{"compound": "IrV2B", "space_group": "Cmcm", "method": "ML-DFT (PBEsol)", "bulk modulus [GPa]": 290}
{"compound": "Zr25.9Al6.9Ti1.7O65.5 glass", "method": "ML-r2SCAN+rVV10", "remark": "a learned potential made the glass", "ΔEf [eV atom⁻¹]": -3.57}